CuIn31Au31I in R3m | ML-GGA-PBEsol | shear modulus 17.4 GPa
Cu$_{3}$PaO$_{4}$ (copper protactinium oxide) in #215, (100) slab | ML-r2SCAN+rVV10 | surface energy 0.68 J/m2
Y$_{2}$Rh$_{3}$CuGe$_{4}$ (yttrium rhodium copper germanide) in #17 | ML-r²SCAN | formation energy -0.79 eV/atom
non-crystalline Al–Sr–O–N (39.7 at.% Al, 7 at.% Sr, 26.6 at.% O and 26.6 at.% N) | ML-r2SCAN+rVV10 (remark: a learned potential made the glass) | formation energy -2.24 eV/atom
orthorhombic RuB$_{2}$(110) contact to trigonal Se(10$\bar{1}$0) | ML-r2SCAN+rVV10 with HSE06 band edges (remark: this method failed a lab check) | electron barrier 1.03 eV
α-Cr, isolated Al impurity | ML-r²SCAN | heat of solution from its element -0.40 eV
YSeS in P21/c, (100) surface | ML-r2SCAN+rVV10 | surface energy 0.67 J/m2
Cd$_{3}$Te$_{2}$Se in #9, missing Cd atom, at the chemical potential limit most favorable to the defect | ML-r2SCAN+rVV10 with HSE06 band edges (remark: further charges may be stable) | formation energy with Fermi level in mid gap 1.49 eV